## amorphous Ge–As–Se (45 at.% Ge, 13 at.% As and 42 at.% Se)
ML-r²SCAN+D3 results
remark: a learned potential made the glass
formation energy: -0.07 eV/atom